Neural-network predictions (not simulated directly):

We ran ML-r2SCAN with HSE06 band edges on Zr on Ba's site in BaZr4(PO4)6 [R-3] (in the growth that favours it most) (remark: further charges may be stable) and found that its formation energy E_f of the defect with charge -1 for a Fermi level at the top of the valence band is 10.03 eV.